Predictions of a model fitted to DFT for real and hypothetical materials (not first-principles results)

Crystal, Space group, Case, Method, Result
monoclinic KLiCa2S3, P2_1/m, -, ML-r2SCAN shifted to the HSE06 gap, efficiency of an ideal solar cell 0.5 μm thick by direct absorption 0.0 %
tetragonal ZnSiP2, I-42d, at 300 K, ML-r2SCAN meta-GGA, frequency below which heat is carried (90%) 106 cm-1
monoclinic BaCd4Cu6Si3Te11S3, P2_1/c, -, ML-HSE06+D3, predicted least direct gap 1.60 eV
antifluorite Be2C, -, -, ML-r2SCAN meta-GGA, hole polaron binding 73 meV
orthorhombic YTiNbO6, Pna2_1, Vac_O^{0}, ML-r2SCAN+U, change of the net moment by a vacancy 0.005 μB
Pnnm FeSe2(101) on F-43m GaAs(100), -, -, ML-r2SCAN+rVV10, shortest distance across 2.40 Å
GaAs1−xSbx (x = 0.625)/Ge heterojunction (substrate: Si0.4375Ge0.5625(001)), -, -, ML-HSE06+SOC, predicted second layer's gap 0.68 eV
hexagonal Nb6Sn5, P6_3/mmc, -, ML-r2SCAN meta-GGA, resistivity times mean free path along worst axis 29.7 ×10⁻¹⁶ Ω m²